Estimated by a model fitted to DFT

Q: What does ML-predicted hybrid DFT (HSE06) give for a Ba–Zr defect pair (Ba<sub>Ga</sub>–Zr<sub>Ga</sub>) in beta-Ga<sub>2</sub>O<sub>3</sub>?
A: The binding energy for neutral defects (isolated defects minus complex) is 3.49 eV.

Q: What does estimated hybrid DFT (HSE06) give for an As–Si defect pair (As<sub>O</sub>–Si<sub>Be</sub>) in wurtzite BeO?
A: The binding energy for As<sub>O</sub><sup>••</sup> + Si<sub>Be</sub><sup>••</sup> ⇌ (As<sub>O</sub>-Si<sub>Be</sub>)<sup>••••</sup> (isolated defects minus complex) is -1.92 eV.

Q: What does estimated hybrid DFT (HSE06) give for an O–Cl defect pair (O<sub>Si</sub>–Cl<sub>i</sub>) in 4H-SiC [P6<sub>3</sub>mc]?
A: The binding energy for Fermi energy at mid-gap (isolated defects minus complex) is 2.23 eV.

Task: estimate the ML-estimated hybrid DFT (HSE06) result for Sn on Hf's site next to interstitial Na in monoclinic HfO2 [P21/c] (remark: shallow levels aren't counted).
Answer: (+/-) charge transition level above the VBM 4.26 eV

Task: estimate the ML-hybrid DFT (HSE06) result for Mg on Ga's site next to Mg on Ga's site in zinc-blende GaAs [F-43m].
Answer: binding energy for Mg<sub>Ga</sub>′ + Mg<sub>Ga</sub>′ + h⁺ ⇌ (Mg<sub>Ga</sub>-Mg<sub>Ga</sub>)′ (isolated defects minus complex) -0.05 eV

Task: estimate the estimated hybrid DFT (HSE06) result for a C–vacancy defect pair (C<sub>O</sub>–v<sub>Al</sub>) in theta-Al<sub>2</sub>O<sub>3</sub>.
Answer: binding energy for C<sub>O</sub>′′ + v<sub>Al</sub>′′′ ⇌ (C<sub>O</sub>-v<sub>Al</sub>)′′′′′ (isolated defects minus complex) -2.12 eV

Task: estimate the ML-estimated hybrid DFT (HSE06) result for As on Si's site next to Hf on Si's site in α-quartz SiO2 [P3221].
Answer: binding energy for Fermi energy at the conduction band edge (isolated defects minus complex) 0.8 eV

Task: estimate the estimated DFT (r2SCAN) result for Pd migration by the interstitial mechanism in GeO2 [P3121] (α-quartz, charge +1).
Answer: migration barrier 0.49 eV

Q: What does ML-hybrid DFT (HSE06) give for a B–Ti defect pair (B<sub>Ge</sub>–Ti<sub>Ge</sub>) in diamond-cubic Ge [Fd-3m]?
A: The binding energy for B<sub>Ge</sub>′ + Ti<sub>Ge</sub><sup>×</sup> ⇌ (B<sub>Ge</sub>-Ti<sub>Ge</sub>)′ (isolated defects minus complex) is 0.1 eV.

Q: What does ML-hybrid DFT (HSE06) give for Ag on Sc's site next to Nb on Sc's site in cubic Sc2O3 [Ia-3] (remark: shallow levels aren't counted)?
A: The (0/-) charge transition level above the VBM is 4.28 eV.

Task: estimate the ML-predicted hybrid DFT (HSE06) result for Al on W's site next to Te on Se's site in 2H-WSe2 [P63/mmc] (remark: shallow levels aren't counted).
Answer: (0/-) charge transition level above the VBM 0.33 eV

Q: What does estimated hybrid DFT (HSE06) give for a Be–Fe defect pair (Be<sub>C</sub>–Fe<sub>i</sub>) in diamond (C)?
A: The binding energy for Be<sub>C</sub>′′ + Fe<sub>i</sub><sup>•</sup> ⇌ (Be<sub>C</sub>-Fe<sub>i</sub>)′ (isolated defects minus complex) is 3.56 eV.

Task: estimate the ML-DFT (r2SCAN) result for vacancy-mediated B diffusion on the Cu sublattice in fcc Cu.
Answer: migration barrier 0.91 eV

Task: estimate the estimated hybrid DFT (HSE06) result for C migration by the interstitial mechanism in ZrO2 [P42/nmc] (tetragonal, charge +2).
Answer: migration barrier 1.32 eV

Q: What does surrogate hybrid DFT (HSE06) give for a Na–Ti defect pair (Na<sub>Hf</sub>–Ti<sub>Zr</sub>) in ordered Hf<sub>0.5</sub>Zr<sub>0.5</sub>O<sub>2</sub> [Pc] (modeled as an ordered alloy) (remark: shallow levels aren't counted)?
A: The (3-/4-) charge transition level below the CBM is 1.14 eV.

Task: estimate the ML-hybrid DFT (HSE06) result for Te<sub>i</sub> migration in β-Si<sub>3</sub>N<sub>4</sub> (q=-2).
Answer: migration barrier 0.24 eV